Machine-learning estimates, not calculations

We ran ML-predicted r2SCAN+rVV10 on orthorhombic Ge₂ON₂ (100) with a trigonal HfTe₂ (0001) overlayer (remark: this method failed a lab check: work of separation) and found that its interfacial work of separation is 0.4 J/m2.

We ran ML-predicted r2SCAN+rVV10 on bcc Li (110) with a cubic TbHg (111) overlayer and found that its interfacial work of separation is 1.48 J/m2.

We ran ML-predicted r2SCAN+rVV10 on hexagonal NiSb (101̄0) with a cubic LuMg (100) overlayer and found that its interfacial work of separation is 2.58 J/m2.

We ran ML-predicted r2SCAN+rVV10 on tetragonal CaMoO₄ (001) with a hexagonal AuSn (0001) overlayer (remark: this method failed a lab check: work of separation) and found that its interfacial work of separation is 0.43 J/m2.

When R3c Ag3AsSe3(11-20) on Pnma SnS(100) is calculated with ML-predicted r2SCAN+rVV10, the interfacial work of separation is 0.4 J/m2.

When Fd-3m Si(110) on Pm-3m KMgF3(110) is calculated with ML-predicted r2SCAN+rVV10, the interfacial work of separation is 0.88 J/m2.

We ran ML-predicted r2SCAN+rVV10 on Pm-3m TmAu(110) on R-3m B6As(10-11) (remark: this method failed a lab check: work of separation) and found that its interfacial work of separation is 2.78 J/m2.

We ran ML-predicted r2SCAN+rVV10 on Pm-3n Nb3Te(111) on Fm-3m AcH2(111) and found that its interfacial work of separation is 2.3 J/m2.

We ran ML-predicted r2SCAN+rVV10 on orthorhombic Ba₂ZnAs₂ (010) with a fcc Cu (111) overlayer (remark: this method failed a lab check: work of separation) and found that its interfacial work of separation is 1.09 J/m2.

We ran ML-predicted r2SCAN+rVV10 on P42/mnm V8N(110) on Fm-3m Cu(111) and found that its interfacial work of separation is 3.5 J/m2.

When Pmmn Cu3Sn(001) on I4/mmm Rb2HgO2(001) is calculated with ML-predicted r2SCAN+rVV10 (remark: this method failed a lab check: work of separation), the interfacial work of separation is 0.36 J/m2.

We ran ML-predicted r2SCAN+rVV10 on Fm-3m AgBr(100) on I-42d SiO2(110) and found that its interfacial work of separation is 0.7 J/m2.

We ran ML-predicted r2SCAN+rVV10 on fcc Au (111) with a monoclinic NbTe₂ (201̄) overlayer and found that its interfacial work of separation is 0.93 J/m2.

When I4/mcm Nb5Si3(110) on Im-3m Ir3Ge7(110) is calculated with ML-predicted r2SCAN+rVV10, the interfacial work of separation is 3.6 J/m2.

When fcc Ni (100) with an orthorhombic Ag₃Sn (021) overlayer is calculated with ML-predicted r2SCAN+rVV10, the interfacial work of separation is 3.12 J/m2.

We ran ML-predicted r2SCAN+rVV10 on orthorhombic Bi₂TeO₅ (100) with a hexagonal NiAs (101̄0) overlayer (remark: this method failed a lab check: work of separation) and found that its interfacial work of separation is 0.35 J/m2.

When the AgMg (110)/Sn-terminated orthorhombic perovskite-structured CaSnO₃ (010) interface is calculated with ML-predicted r2SCAN+rVV10 (remark: this method failed a lab check: a work of adhesion's change between two substrates), the interfacial work of separation is 2.08 J/m2.

We ran ML-predicted r2SCAN+rVV10 on the Cd (0001)/CrB-structured YSi (010) interface (remark: this method has passed no lab check, and failed one on pairs that react) and found that its interfacial work of separation is 1.54 J/m2.

We ran ML-predicted r2SCAN+rVV10 on Cmcm HfTe5(010) on P6/mmm NbAu2(10-10) and found that its interfacial work of separation is 1.93 J/m2.

When Fm-3m Au(111) on Pnnm FeAs2(010) is calculated with ML-predicted r2SCAN+rVV10 (remark: this method failed a lab check: work of separation), the interfacial work of separation is 1.75 J/m2.

We ran ML-predicted r2SCAN+rVV10 on hexagonal AgCoO₂ (0001) with an orthorhombic SiSe₂ (100) overlayer and found that its interfacial work of separation is 0.57 J/m2.

When Cmcm TaB(001) on Cmcm TiSi2(010) is calculated with ML-predicted r2SCAN+rVV10, the interfacial work of separation is 4.12 J/m2.

When I4/mcm Pt3Ge(101) on P4/nmm NdOCl(001) is calculated with ML-predicted r2SCAN+rVV10 (remark: this method failed a lab check: work of separation), the interfacial work of separation is 0.5 J/m2.

We ran ML-predicted r2SCAN+rVV10 on orthorhombic CoGe₂ (201) with a B2 TiRe (111) overlayer and found that its interfacial work of separation is 3.97 J/m2.